crystal, symmetry, system, functional, remark, result
YAuZn₄, "P6̄m2, no. 187", -, "ML-r2SCAN, quasi-harmonic to first order", -, mean linear thermal expansion at 300 K by r2SCAN 16.8 10⁻⁶/K
"GaSb₀.₂₅As₀.₇₅/Ga₀.₈₁₂₅In₀.₁₈₇₅As, pseudomorphic on GaAs(110)", -, -, ML-HSE06 with spin–orbit coupling, this method failed a lab check, electron barrier from the first layer into the second -0.21 eV
glassy Ge₃₆As₂₆Se₁₃S₂₅, -, -, ML-r2SCAN with HSE06's shift, a learned potential made the glass; this method failed a lab check, estimated Tauc gap 0.99 eV
amorphous SiO2/HfO2 with an oxide layer of 75% Yb and 25% Zr, -, -, ML-r²SCAN, a learned potential made the glass; this method failed a lab check; the HfO2 is largely crystalline, threshold shift -0.199 V
Y₂P₄O₁₃, "C2/c, no. 15", -, ML-DD-r2SCANH with spin-orbit coupling, -, estimated band gap 10.01 eV
EuTiAs₂, "R3̄m, no. 166", -, ML-GGA-PBEsol, -, phonon-limited resistivity at 300 K 44.9 μΩ cm
Sr₄Ca₄Zr₃Ge₅O₂₄(110) slab, "I4₁/a, no. 88", -, ML-r²SCAN, -, surface energy 1.44 J/m2
Cd₂SiAg₄GeTe₈, "Pna2₁, no. 33", -, ML-r²SCAN, -, electronic permittivity by r2SCAN 10.0
CsLi₂TaSe₄, "Ama2, no. 40", at 300 K, ML-r2SCAN+rVV10, -, isotopically pure lattice thermal conductivity 0.47 W/(m K)
stannite-type copper magnesium tin sulfide, -, -, ML-r²SCAN, without LO-TO splitting, top optical phonon 365 cm-1
Ni3B on CdSe(0001), -, -, ML-r²SCAN, -, interface energy 1.33 J/m²
CaLa2Cr2O7, I4/mmm, at 300 K, ML-r2SCAN+U, -, isotopically pure lattice thermal conductivity 4.7 W/(m K)